Output of a DFT surrogate for known or invented materials (not calculations):

When Mg18Ta8Mn6N5 (Pbcm) is calculated with ML-r2SCAN, the zero-point energy is 45 meV per atom.

When NaTi5O3 (P-3m1) is calculated with ML-r2SCAN, the zero-point energy is 56 meV per atom.

We ran ML-r2SCAN+U on HfAlB₂O₆ (C2, No. 5) and found that its zero-point energy is 104 meV per atom.

When H23C20N11O7 (P-1) is calculated with ML-r2SCAN, the zero-point energy is 206 meV per atom.

We ran ML-r2SCAN on Al₃Os (P4₂/mnm, No. 136) and found that its zero-point energy is 47 meV per atom.

When ordered Cd₀.₂Mg₀.₈S (P3m1, No. 156) is calculated with ML-r2SCAN, the zero-point energy is 43 meV per atom.

We ran ML-r2SCAN+rVV10 on CsBr₂ (I4/mmm, No. 139) and found that its zero-point energy is 14 meV per atom.

We ran ML-r2SCAN+U on Fe₂YLaSr₄O₁₀ (P2₁/c, No. 14) and found that its zero-point energy is 51 meV per atom.

When TbKSe₂ (R3̄m, No. 166) is calculated with ML-r2SCAN+rVV10, the zero-point energy is 23 meV per atom.

When Sn₂BiF₇ (Pnma, No. 62) is calculated with ML-r2SCAN+rVV10, the zero-point energy is 38 meV per atom.

We ran ML-r2SCAN+rVV10 on AlIn₂AsS₃ (Cm, No. 8) and found that its zero-point energy is 39 meV per atom.

We ran ML-r2SCAN+rVV10 on ZrV₃Te₂ (Immm, No. 71) and found that its zero-point energy is 32 meV per atom.

When (CH₆N₃)(LaF₄) (R3m, No. 160) is calculated with ML-r2SCAN+rVV10, the zero-point energy is 172 meV per atom.

When Rb₂Ge₂Se₅ (C2/c, No. 15) is calculated with ML-r2SCAN+rVV10, the zero-point energy is 24 meV per atom.

We ran ML-r2SCAN on Sn₂In₂MnO₁₀ (P1̄, No. 2) and found that its zero-point energy is 68 meV per atom.

We ran ML-r2SCAN+rVV10 on ZrAg₂F₇ (C2/c, No. 15) and found that its zero-point energy is 44 meV per atom.

When Cu₂Sn₂GeS₄ (P2/c, No. 13) is calculated with ML-r2SCAN, the zero-point energy is 29 meV per atom.

When Bi₈SnSe (R3̄m, No. 166) is calculated with ML-r2SCAN+rVV10, the zero-point energy is 14 meV per atom.

We ran ML-r2SCAN on Al₂Pb₃N₄ (Pnna, No. 52) and found that its zero-point energy is 63 meV per atom.

When Bi₂CaO₄ (Cmcm, No. 63) is calculated with ML-r2SCAN, the zero-point energy is 46 meV per atom.

When Zr5Sb3S (P63/mcm) is calculated with ML-r2SCAN, the zero-point energy is 29 meV per atom.

When In₂Hf (Cmcm, No. 63) is calculated with ML-r2SCAN, the zero-point energy is 21 meV per atom.

When FeErO₄ (I4₁22, No. 98) is calculated with ML-r2SCAN+U, the zero-point energy is 67 meV per atom.

When Au₂SrGeSe₄ (I222, No. 23) is calculated with ML-r2SCAN, the zero-point energy is 23 meV per atom.

When RhY₆Ge₂S₁₄ (P1, No. 1) is calculated with ML-r2SCAN, the zero-point energy is 39 meV per atom.

When SnBa₂O₂Se₂ (P2₁/m, No. 11) is calculated with ML-r2SCAN, the zero-point energy is 34 meV per atom.

We ran ML-r2SCAN+rVV10 on AlCd₂AgS₄ (Pmn2₁, No. 31) and found that its zero-point energy is 38 meV per atom.

When CrCu₂S₆ (P1̄, No. 2) is calculated with ML-r2SCAN+rVV10, the zero-point energy is 44 meV per atom.

We ran ML-r2SCAN+U on MnCo₂O₃ (C2/c, No. 15) and found that its zero-point energy is 58 meV per atom.

When ordered In₀.₂Ga₀.₈Sb (Imm2, No. 44) is calculated with ML-r2SCAN+rVV10, the zero-point energy is 26 meV per atom.

When MgBeSe2 (Cm) is calculated with ML-r2SCAN, the zero-point energy is 46 meV per atom.

When Sn₂CuYSe₄ (C2/c, No. 15) is calculated with ML-r2SCAN, the zero-point energy is 20 meV per atom.